formula  symmetry  case  theory  remark  result
Li2Sn3Mg2N4  P-3m1  -  ML-r²SCAN+rVV10  -  formation energy with spin-orbit coupling -0.45 eV/atom
Ca2Y4Si3AgGe2  C2/m, #12  -  ML-r2SCAN  -  density 4.60 g/cm³
CaSi6N8  Imm2  -  ML-r2SCAN  -  hole Frohlich coupling 3.8
Y2Mg3Au4  P-3m1, #164  -  ML-r2SCAN  -  interband ε2 (3 eV) 7.03
ScGaVF6  P312, #149  -  ML-r²SCAN+U  -  Debye temperature of the mean phonon frequency 483 K
Mo(110) on C-ended Ti3AlC(001) (antiperovskite structure)  -  -  ML-r²SCAN+rVV10  this method failed a lab check  contact angle 74 degrees
Sm2Mn3Rh9F7  P-6, #174  -  ML-r2SCAN  4f moments left out  spin polarisation of current 5 %
VCd2HO3  P-1, #2  (122) surface plane, from the bulk band edges  ML-r2SCAN  -  electron affinity 3.63 eV
GaP1−xSbx (x = 0.4375)/Hg0.625Zn0.25Mg0.125S heterojunction, pseudomorphic on GaAs(001)  -  -  ML-HSE06 + SOC  -  estimated second layer's gap 1.33 eV
Ca2Pr4Bi3S2  I4/mmm  -  ML-r²SCAN+rVV10  -  absorption of a small sphere in water (700 to 1350 nm) 8.16 μm²/μm³
Al5Sn2Te  I4/mcm, #140  -  ML-r2SCAN  -  universal anisotropy index 0.98
Ca4Mn3Ni16Rh  P-6m2, #187  -  ML-r2SCAN  -  interband ε2 (5 eV) 5.35
Sr3In2Sc9  Cmmm  -  ML-r2SCAN  -  states at Fermi level with spin-orbit coupling 0.74 per eV per atom
RhSbSe  P213, #198  for T = 300 K  ML-r2SCAN  -  lattice thermal conductivity in 100 nm grains 8.4 W/(m K)
KAl(GeO3)(OH)2  Imma  -  ML-r²SCAN + SOC  -  valence spin splitting coefficient α 0.0000 eV Å
Sc2Ir5As  Pbam  -  ML-r2SCAN  -  interband ε2 (1.25 eV) 28.6